Surrogate-model predictions for real and hypothetical materials (not calculations).

According to ML-r2SCAN+U+rVV10, the (101) face of Li₂CuS₂ (space group No. 71) has an ionization energy of 4.95 eV.